Machine-learning estimates, not calculations

We ran ML-estimated r²SCAN+rVV10 on Pnma Ir2Si(001) on R3m InSe(0001) (remark: this method failed a lab check: work of separation) and found that its W_sep is 0.71 J/m^2.

When NaCl(100) on a cubic ZnS(100) substrate is calculated with ML-estimated r²SCAN+rVV10, the W_sep is 0.5 J/m^2.

When Fe2B(101) on a La2O2Se(01-11) substrate is calculated with ML-estimated r²SCAN+rVV10 (remark: this method failed a lab check: work of separation), the W_sep is 1.62 J/m^2.

We ran ML-estimated r²SCAN+rVV10 on Ir2P(111) on a Pt2Ge(10-10) substrate and found that its W_sep is 3.35 J/m^2.

When I-4 Zr3Te(100) on Pm-3m SrTiO3(110) is calculated with ML-estimated r²SCAN+rVV10 (remark: this method failed a lab check: work of separation), the W_sep is 2.17 J/m^2.

When AgCuS(010) on a RbNdS2(10-11) substrate is calculated with ML-estimated r²SCAN+rVV10, the W_sep is 0.51 J/m^2.

When tetragonal ZrO2(100) on a Ge2As2Te5(0001) substrate is calculated with ML-estimated r²SCAN+rVV10, the W_sep is 0.48 J/m^2.

When MgSiAs2(110) on a Ge(100) substrate is calculated with ML-estimated r²SCAN+rVV10, the W_sep is 0.98 J/m^2.

When NaRhO2(10-14) on a ZrSiO4(110) substrate is calculated with ML-estimated r²SCAN+rVV10, the W_sep is 1.09 J/m^2.

When Fd-3m YRh2(100) on Pm-3m SrHg(100) is calculated with ML-estimated r²SCAN+rVV10, the W_sep is 2.28 J/m^2.

We ran ML-estimated r²SCAN+rVV10 on P63/mmc Co(0001) on Pnma SrCaSn(100) (remark: this method failed a lab check: work of separation) and found that its W_sep is 1.47 J/m^2.

When Cu3Al(100) on a Pt2B(10-10) substrate is calculated with ML-estimated r²SCAN+rVV10, the W_sep is 3.3 J/m^2.